Machine-learning estimates, not calculations

## film of hexagonal Hf3Al3C5(0001) on hexagonal LaGa2(10-12)
ML-r2SCAN+rVV10 results
work of separation: 2.26 J/m²

## film of orthorhombic Cr3C2(101) on cubic FeCo(110)
ML-r2SCAN+rVV10 results
work of separation: 4.71 J/m²